The numbers that follow are not calculations or measurements: all are machine-learned estimates of what the specified method would give. Some random noise has been added.

System: a pair of adjacent defects in wurtzite GaN comprising an extra B atom between lattice sites and the Co_Ga substitutional defect; functional: surrogate HSE06; binding energy (neutral pair relative to its separate neutral parts, positive if bound): 3.12 eV.
In surrogate r2SCAN, the bulk-to-interface transfer energy (dopant energy at the best interface site minus that in the semiconductor) associated with the AuSn (relaxed from COD 1510301)/Si(110) interface with Zr at an interstitial site (remark: an idealized interface) is about -2.66 eV.
The short answer is that the surrogate HSE06 pair binding energy for the nearest-neighbour pair of Mn on the Si sublattice and Na at an interstitial site in SiGe, ordered as zinc blende (the real alloy is random) (remark: all defects neutral) is about 1.4 eV.
According to surrogate r2SCAN, the interfacial work of separation for Ni(001) on Y2SiO5(001) (X2 oxyorthosilicate structure) with B at 0.62 monolayer coverage where the two meet (remark: not checked against measurements) equals about 1.83 J/m².
Using surrogate r2SCAN+rVV10, we find that the relaxed work of adhesion for the Ir(111)-on-RuB2(110) (ruthenium diboride structure) interface carrying 3.0 atoms of B per square nanometre (remark: this method has passed no lab check, and failed one on pairs that react) is 3.9 J/m2.
If you need the vacancy-dopant cluster binding energy (amount by which the neutral cluster lies below all its isolated neutral parts) for a single TePV defect in germanium, surrogate HSE06 gives about 4.0 eV.
This section concerns the nearest-neighbour pair of Ta on the Si sublattice and the Li-on-Si substitution in zircon, ZrSiO4, whose neutral-pair binding energy in surrogate HSE06 is 5.55 eV.
Turning to Ge (Fd-3m) with the Ta interstitial sitting right next to a single Cl atom replacing Ge, the surrogate HSE06 complex binding energy (sum of the two neutral formation energies minus that of the neutral pair) amounts to about 1.9 eV.
The short answer is that the surrogate r2SCAN relaxed interfacial work of separation for the In(101)/NaF(001) (rock salt structure) interface with a sheet density of 2.6e14 H atoms per cm² (remark: not checked against measurements) is 0.0 J/m².
Going by surrogate r2SCAN, the segregation energy (energy change on moving the dopant from inside the semiconductor to its most stable interface site) for an interstitial Au atom at the boundary between Si(110) and a film of NiGe (remark: an idealized interface) should be -2.73 eV.
The surrogate HSE06 number for the defect-pair binding energy (all species neutral, positive for attraction) of InGaAs2 containing a vacancy on the As sublattice and the Ag_Ga substitutional defect as nearest neighbours is about 1.50 eV.
The surrogate HSE06 number for the interstitial trapping energy of the Cu_i defect attached to a cluster of four C substituted next to a vacancy in Si (remark: all defects neutral) is 3.1 eV.
Checked the surrogate HSE06 neutral complex binding energy for a single O vacancy in the first coordination shell of a single Pt atom replacing Al in rhombohedral LaAlO3 and got 2.39 eV.
For a vacant site bordered by three Be and one Ge in substitutional positions in Si, the cluster binding energy (isolated neutral vacancy and dopants minus the neutral cluster) at the surrogate HSE06 level of theory is about 5.3 eV.
For a system consisting of Li at an interstitial site next to Mn occupying one Si site in silicon (remark: all defects neutral), the surrogate HSE06 pair binding energy is about 1.2 eV.
Within the surrogate HSE06 approximation, the complex binding energy (sum of the two neutral formation energies minus that of the neutral pair) for Zn substituting for Si with the Ge-on-Si substitution as its nearest neighbour in Si takes the value 0.2 eV.
